Approximate values: calculated results with some random noise added.

In this work, the complex binding energy (energy cost of separating the pair) for neutral pair from neutral constituents for a Sr substitutional on La complexed with a H interstitial defect in hexagonal lanthanum(III) oxide (#164) at the approximate HSE06 level is about 4.73 eV.
The approximate HSE06 prediction for the complex binding energy (energy cost of separating the pair) for neutral pair from neutral constituents of a Si vacancy defect complexed with a Li interstitial defect in alpha-quartz silicon dioxide (#154) (remark: the host may rearrange around v_Si–Li_i(0)) is 5.77 eV.
This section concerns a B substitutional on Ge complexed with a B substitutional on Ge in zinc-blende SiGe (chemically ordered alloy), whose complex binding energy (energy cost of separating the pair) for neutral pair from neutral constituents in approximate HSE06 is -0.48 eV.
We consider an Al substitutional on Si complexed with a N substitutional on C in 3C-carborundum (remark: Al_Si(0) may not be converged), for which the approximate HSE06 complex binding energy (energy cost of separating the pair) for neutral pair from neutral constituents is 2.92 eV.
Within the approximate HSE06 approximation, the complex binding energy (energy cost of separating the pair) for neutral pair from neutral constituents for interstitial H next to interstitial O in hexagonal La2O3 (P-3m1) takes the value about 2.53 eV.
Density functional theory with approximate HSE06 puts the complex binding energy (energy cost of separating the pair) for neutral pair from neutral constituents for a Mg substitutional on Ga complexed with a Si substitutional on As in ZB gallium(III) arsenide at about 0.24 eV.
What does approximate HSE06 give for the complex binding energy (energy cost of separating the pair) for neutral pair from neutral constituents of an Al substitutional on Ga complexed with a C substitutional on N in hexagonal gallium(III) nitride? -0.51 eV.
The entry for a C substitutional on As complexed with a H interstitial defect in zinc-blende aluminium arsenide (#216) records the approximate HSE06 complex binding energy (energy cost of separating the pair) for neutral pair from neutral constituents as 3.45 eV.
Approximate HSE06 | a Na substitutional on Sn complexed with a H interstitial defect in α-stannous oxide | complex binding energy (energy cost of separating the pair) for neutral pair from neutral constituents | about 1.67 eV
Within approximate HSE06, the complex binding energy (energy cost of separating the pair) for neutral pair from neutral constituents for a Mg substitutional on Zn complexed with a Zn interstitial in B4 zinc(II) oxide (remark: Mg_Zn–Zn_i(+2) has rearranged away from the named sites) comes to -0.1 eV.
The complex binding energy (energy cost of separating the pair) for neutral pair from neutral constituents that approximate HSE06 assigns to a B substitutional on Ge complexed with a B substitutional on Si in zinc-blende SiGe (chemically ordered alloy) (remark: B_Si(-1) can rearrange into a lower defect) is -1.18 eV.
Note on La on Hf's site next to P on Si's site in HfSiO4 (I41/amd): complex binding energy (energy cost of separating the pair) for neutral pair from neutral constituents with approximate HSE06 is 7.04 eV.
As for a Ca substitutional on Al complexed with an O vacancy defect in alpha-aluminium oxide (#167), the complex binding energy (energy cost of separating the pair) for neutral pair from neutral constituents with approximate HSE06 comes out at 4.39 eV.
With exchange and correlation described by approximate HSE06, the complex binding energy (energy cost of separating the pair) for neutral pair from neutral constituents for a B substitutional on Ge complexed with a P substitutional on Ge in zinc-blende SiGe (#216, chemically ordered alloy) is about 1.69 eV.
For a system consisting of Au on a lattice site complexed with a F interstitial defect in diamond cubic elemental silicon, the approximate HSE06 complex binding energy (energy cost of separating the pair) for neutral pair from neutral constituents is about 1.41 eV.
Based on approximate HSE06, the complex binding energy (energy cost of separating the pair) for neutral pair from neutral constituents for a C substitutional on O complexed with a Ca substitutional on Ga in monoclinic gallia is estimated at about 1.8 eV.
The complex binding energy (energy cost of separating the pair) for neutral pair from neutral constituents for a Be substitutional on Ga complexed with a Cu substitutional on Ga in zinc-blende gallium(III) arsenide, according to approximate HSE06, is 0.4 eV.
What does approximate HSE06 give for the complex binding energy (energy cost of separating the pair) for neutral pair from neutral constituents of a C substitutional on Si complexed with a H interstitial defect in zinc-blende SiGe (#216, chemically ordered alloy) (remark: C_Si–H_i can rearrange into a lower defect; C_Si(0) can rearrange into a lower defect)? about 1.53 eV.
